Machine-learning estimates, not calculations

At the surrogate r2SCAN+rVV10 level, Ca(111) on ZnTiO3(10−14) (ilmenite structure) (remark: this method failed a lab check: a work of adhesion's change between two substrates) shows an ideal work of separation of 1.87 J m-2.
At the surrogate r2SCAN+rVV10 level, ZnGeP2(100) [I-42d]/BiOF(001) [P4/nmm] shows an ideal work of separation of 0.36 J m-2.